Q: What does ML-r2SCAN meta-GGA give for columbite calcium metaniobate (at 300 K)?
A: The k_L (no isotope scattering) is 4 W/mK.